Estimated by a model fitted to DFT

Pnma Mg2SiO4(101) on I-42d MgGeAs2(100) was studied in ML-r²SCAN+rVV10, where its interfacial work of separation equals 1.5 J/m2.
Within ML-r²SCAN+rVV10, the β′-NbRu(111)/tetragonal SrHBr(001) interface (remark: this method failed a lab check: work of separation) is found to have an interfacial work of separation of 0.8 J/m2.
Within ML-r²SCAN+rVV10, Fm-3m LiI(100) on Fm-3m CaF2(110) is found to have an interfacial work of separation of 0.6 J/m2.
Within ML-r²SCAN+rVV10, the fcc Rh(111)/rhombohedral RbTbS$_{2}$(10-14) interface (remark: this method failed a lab check: work of separation) is found to have an interfacial work of separation of 1.6 J/m2.
Within ML-r²SCAN+rVV10, the tetragonal TiGa$_{3}$(101)/α2-Ti$_{3}$Al(10-10) interface is found to have an interfacial work of separation of 3.8 J/m2.
the cubic V$_{3}$Si(100)/fcc Ni(100) interface was studied in ML-r²SCAN+rVV10, where its interfacial work of separation equals 5.3 J/m2.
Within ML-r²SCAN+rVV10, R-3 CaSnF6(01-12) on Pnma SrSnO3(001) is found to have an interfacial work of separation of 1.2 J/m2.
the tetragonal BaNb$_{4}$O$_{6}$(001)/cubic CdTe(100) interface was studied in ML-r²SCAN+rVV10 (remark: this method failed a lab check: work of separation), where its interfacial work of separation equals 0.7 J/m2.
the tetragonal MgF$_{2}$(100)/trigonal BaSb$_{2}$O$_{6}$(11-20) interface was studied in ML-r²SCAN+rVV10, where its interfacial work of separation equals 0.8 J/m2.
the cubic ScAl$_{3}$(111)/orthorhombic SrZnO$_{2}$(100) interface was studied in ML-r²SCAN+rVV10 (remark: this method failed a lab check: work of separation), where its interfacial work of separation equals 1.4 J/m2.
Within ML-r²SCAN+rVV10, the orthorhombic NiSi(111)/cubic La(110) interface is found to have an interfacial work of separation of 2.9 J/m2.
P-3m1 BaMg2Sb2(0001) on Immm CsO(011) was studied in ML-r²SCAN+rVV10, where its interfacial work of separation equals 0.2 J/m2.
the cubic YB$_{12}$(111)/kagome CoSn(20-21) interface was studied in ML-r²SCAN+rVV10, where its interfacial work of separation equals 3.4 J/m2.
the triclinic Ca$_{2}$V$_{2}$O$_{7}$(001)/orthorhombic Ge$_{2}$ON$_{2}$(010) interface was studied in ML-r²SCAN+rVV10, where its interfacial work of separation equals 1.3 J/m2.
Within ML-r²SCAN+rVV10, the hexagonal Nb$_{3}$Se$_{4}$(11-20)/cubic Mo$_{3}$Si(100) interface is found to have an interfacial work of separation of 1.9 J/m2.
Pnma LaAsTe(001) on P-3m1 MgI2(01-11) was studied in ML-r²SCAN+rVV10, where its interfacial work of separation equals 0.8 J/m2.
Within ML-r²SCAN+rVV10, Pm-3n Nb3Sn(100) on P4/mmm Ba2Nb5O9(001) is found to have an interfacial work of separation of 1.9 J/m2.
Within ML-r²SCAN+rVV10, Pnma CaTiO3(010) on P63/mmc CuScO2(11-20) is found to have an interfacial work of separation of 1.7 J/m2.
Within ML-r²SCAN+rVV10, the hexagonal NiSb(0001)/trigonal La$_{2}$O$_{3}$(01-11) interface (remark: this method failed a lab check: work of separation) is found to have an interfacial work of separation of 1.9 J/m2.
Pm-3m TbHg(100) on R-3c LaCuO3(11-20) was studied in ML-r²SCAN+rVV10, where its interfacial work of separation equals 5.6 J/m2.
Within ML-r²SCAN+rVV10, the tetragonal TiAl(101)/hexagonal Pd$_{2}$Si(11-21) interface is found to have an interfacial work of separation of 3.5 J/m2.
Within ML-r²SCAN+rVV10, the fcc Al(100)/β-NaN$_{3}$(11-20) interface (remark: this method failed a lab check: work of separation) is found to have an interfacial work of separation of 0.4 J/m2.
Within ML-r²SCAN+rVV10, P21/c TaON(100) on C2/c ZnSiO3(110) is found to have an interfacial work of separation of 1.3 J/m2.
Within ML-r²SCAN+rVV10, 6H SiC(0001)A on Fd-3m MgRh2O4(111) is found to have an interfacial work of separation of 5.3 J/m2.